Q: What does ML-DFT-r2SCAN give for amorphous SiO2/HfO2 with an oxide layer of 75% U and 25% Y (remark: a learned potential made the glass; this method failed a lab check; the HfO2 is largely crystalline)?
A: The threshold shift is -0.195 V.